A fitted model's guesses for known or invented materials (not first-principles results).

When tetragonal ZrO2 (101)/brownmillerite-type Ca2Al2O5 (010) is calculated with ML-r2SCAN+rVV10 (remark: this method failed a lab check), the work of separation (WoS) is 2.22 J m⁻². We ran ML-r2SCAN+rVV10 on half-Heusler LiAlGe (110)/cubic CaO (100) (remark: this method failed a lab check) and found that its work of separation (WoS) is 0.76 J m⁻². When hexagonal La (0001)/hexagonal YSe (0001) is calculated with ML-r2SCAN+rVV10 (remark: this method failed a lab check), the work of separation (WoS) is 2.09 J m⁻². We ran ML-r2SCAN+rVV10 on cubic Mo3Ga (100)/cubic BaSnO3 (100) (remark: this method failed a lab check) and found that its work of separation (WoS) is 2.88 J m⁻². We ran ML-r2SCAN+rVV10 on P3121 BeF2(10-10) on C2/c Y2GeO5(20-1) (remark: this method failed a lab check) and found that its work of separation (WoS) is 1.60 J m⁻². We ran ML-r2SCAN+rVV10 on cubic TiN (100)/fcc Cu (111), fit 3 (remark: this method failed a lab check) and found that its work of separation (WoS) is 1.76 J m⁻². When P63/mmc WSe2(0001) on Pnma CaMnO3(010) is calculated with ML-r2SCAN+rVV10 (remark: this method failed a lab check), the work of separation (WoS) is 0.52 J m⁻². When rock-salt NaI (100)/fcc Cu (110) is calculated with ML-r2SCAN+rVV10 (remark: this method failed a lab check), the work of separation (WoS) is 0.76 J m⁻². When cubic AlP (110)/mullite-type Bi2Al4O9 (100) is calculated with ML-r2SCAN+rVV10 (remark: this method failed a lab check), the work of separation (WoS) is 0.89 J m⁻². We ran ML-r2SCAN+rVV10 on cubic CdTe (110)/rhombohedral RbLaO2 (10-14) (remark: this method failed a lab check) and found that its work of separation (WoS) is 0.38 J m⁻². When cubic BaF2 (110)/orthorhombic BaSiO3 (001) is calculated with ML-r2SCAN+rVV10 (remark: this method failed a lab check), the work of separation (WoS) is 0.68 J m⁻². We ran ML-r2SCAN+rVV10 on P-3m1 Ag2F(01-11) on I4/m Ba2CaWO6(112), fit 3 (remark: this method failed a lab check) and found that its work of separation (WoS) is 1.21 J m⁻². We ran ML-r2SCAN+rVV10 on η′-Cu6Sn5 (100)/cubic InP (100) (remark: this method failed a lab check) and found that its work of separation (WoS) is 1.66 J m⁻². We ran ML-r2SCAN+rVV10 on Pm-3m BaSnO3(110) on I-42m Cu2WS4(001) (remark: this method failed a lab check) and found that its work of separation (WoS) is 0.39 J m⁻². We ran ML-r2SCAN+rVV10 on L10 NbIr (101)/hexagonal BaAgSb (11-20) (remark: this method failed a lab check) and found that its work of separation (WoS) is 2.07 J m⁻². When Imm2 Cu2SnTe3(010) on P63/mmc Cr2AlC(10-10) is calculated with ML-r2SCAN+rVV10 (remark: this method failed a lab check), the work of separation (WoS) is 1.04 J m⁻². We ran ML-r2SCAN+rVV10 on cubic BaTe (100)/tetragonal YSi2 (103) (remark: this method failed a lab check) and found that its work of separation (WoS) is 0.60 J m⁻². When cubic YNiBi (110)/tetragonal CuInSe2 (103) is calculated with ML-r2SCAN+rVV10 (remark: this method failed a lab check), the work of separation (WoS) is 1.53 J m⁻². When marcasite-type CuSe2 (010)/tetragonal MnF2 (100) is calculated with ML-r2SCAN+rVV10 (remark: this method failed a lab check), the work of separation (WoS) is 0.35 J m⁻². When R-3m RbTmS2(0001) on Pm-3m KHgF3(110) is calculated with ML-r2SCAN+rVV10 (remark: this method failed a lab check), the work of separation (WoS) is 0.68 J m⁻². We ran ML-r2SCAN+rVV10 on cubic ZnS (111)A/rhombohedral CaCO3 (0001) (remark: this method failed a lab check) and found that its work of separation (WoS) is 0.84 J m⁻². We ran ML-r2SCAN+rVV10 on bcc W (110)/tetragonal CdSnAs2 (110) (remark: this method failed a lab check) and found that its work of separation (WoS) is 2.66 J m⁻². When tetragonal Sn (110)/cubic GeTe (100) is calculated with ML-r2SCAN+rVV10 (remark: this method failed a lab check), the work of separation (WoS) is 0.70 J m⁻². When tetragonal Ba3SiO5 (112)/tetragonal Ti2N (110), fit 2 is calculated with ML-r2SCAN+rVV10 (remark: this method failed a lab check), the work of separation (WoS) is 2.01 J m⁻². We ran ML-r2SCAN+rVV10 on F-43m GaP(110) on C2/c Pd5B2(100) (remark: this method failed a lab check) and found that its work of separation (WoS) is 2.02 J m⁻². When Pm-3m FeRh(110) on R-3m PdCoO2(0001) is calculated with ML-r2SCAN+rVV10 (remark: this method failed a lab check), the work of separation (WoS) is 4.94 J m⁻². When tetragonal V3B2 (201)/cubic SiGe (110) is calculated with ML-r2SCAN+rVV10 (remark: this method failed a lab check), the work of separation (WoS) is 3.27 J m⁻². When bcc W (110)/cubic LaTe (100) is calculated with ML-r2SCAN+rVV10 (remark: this method failed a lab check), the work of separation (WoS) is 2.18 J m⁻². When pyrochlore Lu2Sn2O7 (110)/SiO2 (110) [I-42d], fit 2 is calculated with ML-r2SCAN+rVV10 (remark: this method failed a lab check), the work of separation (WoS) is 1.96 J m⁻². We ran ML-r2SCAN+rVV10 on tetragonal Mo3B2 (201)/orthorhombic VB (010) (remark: this method failed a lab check) and found that its work of separation (WoS) is 5.62 J m⁻². When cubic KBr (100)/monoclinic ZrS3 (001) is calculated with ML-r2SCAN+rVV10 (remark: this method failed a lab check), the work of separation (WoS) is 0.21 J m⁻². When trigonal ZrSe2 (0001)/hexagonal MoTe2 (0001) is calculated with ML-r2SCAN+rVV10 (remark: this method failed a lab check), the work of separation (WoS) is 0.32 J m⁻².